Q: What does ML-r2SCAN+U give for AlO6TaV (P42nm)?
A: The bulk modulus is 248 GPa.